{"compound": "film of Ag3PO4(110) on SrMg2Sb2(10-11)", "method": "ML-r²SCAN+rVV10 with HSE06 band edges", "ΔE_v (Ag3PO4 relative to SrMg2Sb2) [eV]": -1.72}
{"compound": "film of SrMg2As2(0001) on Ga2AsP(100) [zincblende (110)], coincidence cell 2", "method": "ML-r²SCAN+rVV10 with HSE06 band edges", "ΔE_v (SrMg2As2 relative to Ga2AsP) [eV]": -0.27}
{"compound": "film of MgS(100) on Rb2O(100)", "method": "ML-r²SCAN+rVV10 with HSE06 band edges", "ΔE_v (MgS relative to Rb2O) [eV]": -2.92}
{"compound": "F-43m ScNiSb(110) on Pnma SnSe(100)", "method": "ML-r²SCAN+rVV10 with HSE06 band edges", "ΔE_v (ScNiSb relative to SnSe) [eV]": 0.75}
{"compound": "film of LiCoO2(0001) on RuAl2(001)", "method": "ML-r²SCAN+rVV10 with HSE06 band edges", "ΔE_v (LiCoO2 relative to RuAl2) [eV]": -2.39}
{"compound": "film of rhombohedral Ga2O3(01-12) on rhombohedral Ga2O3(01-12), coincidence cell 2", "method": "ML-r²SCAN+rVV10 with HSE06 band edges", "ΔE_v (film relative to the substrate) [eV]": -0.06}
{"compound": "P-4m2 InGaAs2(001) [zincblende (100)] on R-3m Ba3P2O8(0001)", "method": "ML-r²SCAN+rVV10 with HSE06 band edges", "ΔE_v (InGaAs2 relative to Ba3P2O8) [eV]": 3.29}
{"compound": "R-3 CaSnF6(01-12) on P3221 SiO2(01-11), fit 2", "method": "ML-r²SCAN+rVV10 with HSE06 band edges", "ΔE_v (CaSnF6 relative to SiO2) [eV]": -1.92}
{"compound": "film of CaSO4(100) on MgS(100)", "method": "ML-r²SCAN+rVV10 with HSE06 band edges", "ΔE_v (CaSO4 relative to MgS) [eV]": -3.21}
{"compound": "film of InGaSb2(100) [zincblende (110)] on Cu2ZnSnS4(001)", "method": "ML-r²SCAN+rVV10 with HSE06 band edges", "ΔE_v (InGaSb2 relative to Cu2ZnSnS4) [eV]": 0.69}
{"compound": "film of Lu2SiO5(11-1) on Sr3SiO(100)", "method": "ML-r²SCAN+rVV10 with HSE06 band edges", "ΔE_v (Lu2SiO5 relative to Sr3SiO) [eV]": -5.35}
{"compound": "film of FeP2(101) on MgGeP2(100)", "method": "ML-r²SCAN+rVV10 with HSE06 band edges", "ΔE_v (FeP2 relative to MgGeP2) [eV]": -0.06}
{"compound": "film of Zr3GeO8(001) on CaZnF4(112)", "method": "ML-r²SCAN+rVV10 with HSE06 band edges", "ΔE_v (Zr3GeO8 relative to CaZnF4) [eV]": 1.63}
{"compound": "film of ZnCN2(110) on tetragonal BaTiO3(100)", "method": "ML-r²SCAN+rVV10 with HSE06 band edges", "ΔE_v (ZnCN2 relative to BaTiO3) [eV]": 0.61}
{"compound": "P63/mmc SrAgP(10-10) on R-3 CaSnF6(01-12)", "method": "ML-r²SCAN+rVV10 with HSE06 band edges", "ΔE_v (SrAgP relative to CaSnF6) [eV]": 7.04}
{"compound": "film of rhombohedral Ga2O3(01-12) on AlN(11-20)", "method": "ML-r²SCAN+rVV10 with HSE06 band edges", "ΔE_v (Ga2O3 relative to AlN) [eV]": -0.97}
{"compound": "film of BaSnO3(110) on BeO(10-10)", "method": "ML-r²SCAN+rVV10 with HSE06 band edges", "ΔE_v (BaSnO3 relative to BeO) [eV]": 0.15}
{"compound": "film of Cu2GeSe3(010) on CuAlTe2(001)", "method": "ML-r²SCAN+rVV10 with HSE06 band edges", "ΔE_v (Cu2GeSe3 relative to CuAlTe2) [eV]": 0.29}
{"compound": "film of MgPSe3(0001) on FeSe2(001)", "method": "ML-r²SCAN+rVV10 with HSE06 band edges", "ΔE_v (MgPSe3 relative to FeSe2) [eV]": -1.27}
{"compound": "film of ZnSe2(100) on ZnAl2S4(111)", "method": "ML-r²SCAN+rVV10 with HSE06 band edges", "ΔE_v (ZnSe2 relative to ZnAl2S4) [eV]": 0.87}
{"compound": "film of SiC2N4(110) on CuGaS2(103)", "method": "ML-r²SCAN+rVV10 with HSE06 band edges", "ΔE_v (SiC2N4 relative to CuGaS2) [eV]": -1.79}
{"compound": "film of WS2(0001) on rhombohedral Al2O3(0001)", "method": "ML-r²SCAN+rVV10 with HSE06 band edges", "ΔE_v (WS2 relative to Al2O3) [eV]": 1.70}
{"compound": "Ibam Ba2ZnBi2(010) on I-42d AgAlSe2(101)", "method": "ML-r²SCAN+rVV10 with HSE06 band edges", "ΔE_v (Ba2ZnBi2 relative to AgAlSe2) [eV]": 1.89}
{"compound": "F-43m GaAs(110) on Fdd2 PtF4(010)", "method": "ML-r²SCAN+rVV10 with HSE06 band edges", "ΔE_v (GaAs relative to PtF4) [eV]": 1.72}
{"compound": "film of ScAlCO(01-12) on Cs2HgO2(101), coincidence cell 2", "method": "ML-r²SCAN+rVV10 with HSE06 band edges", "ΔE_v (ScAlCO relative to Cs2HgO2) [eV]": 2.97}
{"compound": "film of SrF2(110) on Ba3Nb2O8(01-12)", "method": "ML-r²SCAN+rVV10 with HSE06 band edges", "ΔE_v (SrF2 relative to Ba3Nb2O8) [eV]": -2.30}
{"compound": "film of cubic C(110) on GaAs(111)B", "method": "ML-r²SCAN+rVV10 with HSE06 band edges", "ΔE_v (C relative to GaAs) [eV]": -0.75}
{"compound": "Fd-3m Si(100) on I-42d CuInSe2(101), fit 2", "method": "ML-r²SCAN+rVV10 with HSE06 band edges", "ΔE_v (Si relative to CuInSe2) [eV]": 0.26}
{"compound": "film of BaF2(111) on FeSe2(001), coincidence cell 3", "method": "ML-r²SCAN+rVV10 with HSE06 band edges", "ΔE_v (BaF2 relative to FeSe2) [eV]": -4.73}
{"compound": "film of LuNbO4(010) on ZnAl2O4(100)", "method": "ML-r²SCAN+rVV10 with HSE06 band edges", "ΔE_v (LuNbO4 relative to ZnAl2O4) [eV]": 0.14}
{"compound": "film of GeSb2Te4(0001) on trigonal Si3N4(10-10)", "method": "ML-r²SCAN+rVV10 with HSE06 band edges", "ΔE_v (GeSb2Te4 relative to Si3N4) [eV]": 1.70}
{"compound": "I4/mmm Nd2O2Te(101) on I4/mmm CsAuCl3(001)", "method": "ML-r²SCAN+rVV10 with HSE06 band edges", "remark": "4f levels left out", "ΔE_v (Nd2O2Te relative to CsAuCl3) [eV]": 0.80}